Estimates, from a fitted model

For CdCl: ML-estimated coefficient of thermal conductivity ≈ 0.9 W/(m K)
For SbNiNd [F-43m]: ML-estimated lattice part of the thermal conductivity ≈ 4.17 W/m·K